- cesium hexabromouranate(IV) (Fm-3m): ML-HSE06 α_el 33.3 Å³ per formula unit